ML estimates for materials that may not exist

We ran ML-r2SCAN on Ca6BP5O20 in I-4c2, no. 120 and found that its largest longitudinal component of the piezoelectric stress tensor in any direction is 0.42 C/m².